Estimates for ideal, clean interfaces

{"compound": "fcc Au (110)/rhombohedral Ga2O3 (01-12) interface", "method": "surrogate r²SCAN+rVV10", "remark": "this method failed a lab check: work of separation", "work of separation [J/m²]": 1.08}
{"compound": "cubic TiW (100) [bcc (100)]/monoclinic TaAs2 (10-1) interface", "method": "surrogate r²SCAN+rVV10", "work of separation [J/m²]": 3.44}
{"compound": "tetragonal TaAs (103)/orthorhombic SrSn (010) interface", "method": "surrogate r²SCAN+rVV10", "work of separation [J/m²]": 1.09}
{"compound": "η′-Cu6Sn5 (100)/tetragonal Ti5Se4 (100) interface", "method": "surrogate r²SCAN+rVV10", "work of separation [J/m²]": 0.89}